Estimates, from a fitted model

# ML-estimated elastic constant C12 [GPa]; ML-estimated volume per atom [Å³]
MnGaCu2 | 102, 13.18
Ta0.4W0.6 | 189, 16.62
CrFeTc2PO13 | 36.0, 13.89
NbCoPt | 191, 14.33
BaH2S0.5O1.5 | 24.3, 15.22
ZrGa12 | 45.4, 17.79
Ag0.78Sn0.22 | 74, 18.26
Na3Li3DyI3Cl6 | 13.9, 26.6
SbMo3 [Pm-3n, #223] | 132, 16.55
Zn0.3Pt0.7Cu | 145, 13.28
TeSe2 | 9.0, 28.2
Ru0.8V0.2 | 188, 13.66
Sm2As2Pt3Rh6 | 147, 16.60
Fe0.69Ni0.31 [Fm-3m, #225] | 111, 12.14
SmNi2B2C | 144, 11.14
magnesium metastannate | 128, 11.13